Properties predicted by machine learning for real and hypothetical materials

According to ML-r²SCAN+rVV10, P4/mmm SrNb4O6(001) on R-3m RbTmS2(0001) has a shortest distance across of 3.11 Å.